These calculated values have been blurred a little, so none is exact.

Density functional theory with approximate r2SCAN meta-GGA puts the activation energy of diffusion for the Zn–vacancy pair moving on the Rh sublattice in fcc metallic rhodium (Fm-3m) at about 3.48 eV.
Our approximate HSE06 hybrid DFT estimate of the metastable transition level below conduction band (+1/0) for a F dopant on an O site next to a Si dopant on a La site (F_{O}–Si_{La}) in A-lanthanum(III) oxide is about 0.79 eV.
For H interstitial migration in diamond-cubic silicon (Fd-3m, 1- charge state), the migration barrier (in all three dimensions) expected from approximate r2SCAN meta-GGA is 0.4 eV.
Approximate r2SCAN+rVV10 with HSE06 band edges electron barrier for Cmcm TaB(001) on R-3c In5Cl9(10-11) (remark: this method failed a lab check: a barrier's change between two metals on one substrate): 0.99 eV.
This section concerns a W dopant on a Hf site next to an Y dopant on a Zr site (W_{Hf}–Y_{Zr}) in HZO (Pc, ordered alloy) (remark: some electrons of W_Hf–Y_Zr(-7) may be the host's own; W_Hf–Y_Zr(-7) may not be converged; some electrons of W_Hf(-6) may be the host's own; W_Hf(-6) may not be converged; the host may rearrange around W_Hf(-6)), whose binding energy (positive if they attract) (Fermi level at the conduction band's bottom) in approximate HSE06 hybrid DFT is -0.3 eV.
Based on approximate r2SCAN meta-GGA, the upper bound on the migration barrier (in all three dimensions) for Si interstitial migration in θ-aluminium oxide (C2/m, 4+ charge state) (remark: In r2SCAN a form with the displaced host atom further from the guest, or the host further rearranged, lies up to 0.2 eV below the lowest compact form) is estimated at about 2.4 eV.
For the MgTa₂O₆ (100) (P4₂/mnm)/RuSi (100) (P2₁3) heterojunction, the approximate r2SCAN+rVV10 with HSE06 band edges conduction offset (film less substrate) is about 0.0 eV.
Note that the approximate r2SCAN+rVV10 with HSE06 band edges conduction offset (film less substrate) for the MgGeP₂ (001) (I-42d)/HfO₂ (001) (P4₂/nmc) heterojunction is -0.6 eV.
For carbon replacing silicon at site 2 (surrounded by 2 Ge and 2 Si) in atomic layer 3 of sample 1 of an amorphous Ti₀.₆₂(Si,Ge)0.38 contact on Si₀.₅Ge₀.₅, the approximate HSE06 + spin-orbit coupling shift of the electron barrier is 0.1 eV.
For the metastable transition level below conduction band (+3/+2) for Mo on In's site next to N on O's site in bixbyite In2O3 (Ia-3), the approximate HSE06 hybrid DFT value is 2.50 eV.
